# Estimates from a network trained on simulations

Calculations on monoclinic Sr3Sc3Sb4 (No. 10) with ML-r²SCAN yield a plasma frequency of 1.10 eV.

Calculations on the Re(0001)/rock salt-type CaO(001) interface with ML-r2SCAN+rVV10 (remark: this method failed a lab check) yield a work of interfacial separation per unit area of 1.00 J m-2.

With ML-r2SCAN with HSE06's shift, we obtain for a-Li–Lu–Si–O–N (29.5 at.% Li, 17 at.% Lu, 8.2 at.% Si, 22.6 at.% O and 22.6 at.% N) (remark: a learned potential made the glass; this method failed a lab check) a predicted optical band gap (Tauc) of 3.72 eV.

With ML-r2SCAN+rVV10, we obtain for orthorhombic Ti33Ge2Si13 (No. 22) a plasma frequency of 1.92 eV.

Calculations on a neutral In vacancy defect in hexagonal Co2MnIn (No. 194) (In-rich limit) with ML-r²SCAN yield a defect formation enthalpy ΔHf of 1.62 eV.

With ML-r²SCAN, we obtain for the (110) face of tetragonal Sr2Ba2P2O (No. 139) (from the bulk band edges) an ionization potential (IP) of 2.04 eV.

With ML-r²SCAN, we obtain for the (10-10) face of hexagonal terbium oxysulfide (No. 194) (remark: 4f levels left out) an ionization potential (IP) of 5.76 eV.

Calculations on a Pt3Hf/a-HfSiO4 stack with ML-r²SCAN (remark: a learned potential made the glass; this method failed a lab check) yield an effective gate work function φm,eff of 4.84 eV.

Calculations on monoclinic KVN2 (No. 14) with ML-HSE06 yield a predicted Eg of 1.86 eV.

Calculations on the (110) surface of CSe (Pnnm) with ML-r2SCAN+rVV10 yield an ionization potential (IP) of 5.54 eV.

With ML-r²SCAN, we obtain for the (201) face of orthorhombic ordered Ba0.25Sr0.75O (No. 65) (from the bulk band edges) an ionization potential (IP) of 3.64 eV.

Calculations on a-Al–Ta–O–N (38.7 at.% Al, 4.8 at.% Ta, 29.4 at.% O and 27.1 at.% N) with ML-r2SCAN+rVV10 (remark: a learned potential made the glass) yield a dens. of 4.13 g/cm3.

Calculations on a-GaAsSe (atomic ratio Ga:As:Se = 36:17:47) with ML-r2SCAN+rVV10 (remark: a learned potential made the glass) yield an E-modulus of 38.7 GPa.

Calculations on the (102) surface of Ba3Ca12Mg (P4/mmm) with ML-r²SCAN yield a work function φ of 2.75 eV.

Calculations on tetragonal B5Te2S3Cl3F2 (No. 115) with ML-r2SCAN and r2SCAN+rVV10 yield an εs of 5.10.

With ML-r2SCAN+rVV10, we obtain for monoclinic C10H10Cl2CuB2 (No. 14) an effective mass of electrons of 7.1 m₀.

Calculations on N-site C in monoclinic RaMg3TiN4 (No. 8) with ML-HSE06 (remark: further charges may be stable) yield a (-/0) level relative to the valence band maximum of 1.15 eV.

With ML-HSE06 + SOC, we obtain for an AlSb/GaAs heterostructure on GaAs(001) (remark: this method failed a lab check) a conduction band offset (GaAs relative to AlSb) of 0.05 eV.

Calculations on a film of SiO2(001) (I-42d) on zircon-type HfSiO4(110) with ML-r2SCAN+rVV10 with HSE06 band edges yield a valence band offset (SiO2 relative to HfSiO4) of -0.10 eV.

With ML-r²SCAN, we obtain for the (102) surface of TaCoB (Pmmn) an Ead of H using r²SCAN of -1.05 eV.

Calculations on cubic CoSi(100)/tetragonal CdSiAs2(110) with ML-r2SCAN+rVV10 (remark: this method failed a lab check) yield an interface separation energy of 1.57 J m-2.

Calculations on the (001) face of monoclinic Ru6Ag5Cd (No. 12) with ML-BEEF-vdW, on RPBE's structures yield an adsorption energy ΔE_O calculated with the BEEF-vdW functional of 1.86 eV.

Calculations on an AlAsSb (Sb content 43.75%)/In0.5625Al0.3125Ga0.125P heterostructure on InP(001) with ML-HSE06 + SOC (remark: this method failed a lab check) yield a conduction band offset (In0.5625Al0.3125Ga0.125P relative to AlAs0.5625Sb0.4375) of -0.14 eV.

With ML-r2SCAN+rVV10, we obtain for a-Li–Zr–O–N (45.2 at.% Li, 14.3 at.% Zr, 19.5 at.% O and 21.1 at.% N) (remark: a learned potential made the glass) a dens. of 3.50 g/cm3.

With ML-r2SCAN+U and HSE06, we obtain for ReO3-type iron(III) fluoride (No. 221) an optical dielectric constant of 2.40.

Calculations on Pnma SnS(100) on I41/a SrMoO4(001) with ML-r2SCAN+rVV10 with HSE06 band edges yield a valence band offset (SnS relative to SrMoO4) of 3.57 eV.

Calculations on monoclinic Hf3Sn2P3 (No. 6) with ML-r2SCAN+rVV10 yield a predicted Eg of 0.00 eV.

Calculations on orthorhombic Y3OsO6F2 (No. 71) with ML-r2SCAN+rVV10 yield a predicted Eg of 1.13 eV.

With ML-HSE06, we obtain for triclinic La2Hf3O9 (No. 1) an optical dielectric constant of 4.17.

With ML-r2SCAN+rVV10, we obtain for FeGeZrS5 (P2/c) a ΔHf of -0.90 eV atom⁻¹.

With ML-PBEsol, we obtain for orthorhombic YHfV4 (No. 69) a shear elastic modulus of 25.6 GPa.

Calculations on monoclinic Nb2FeClO6 (No. 14) with ML-r2SCAN+U (remark: without LO-TO splitting) yield a highest optical phonon frequency at Γ of 856 cm-1.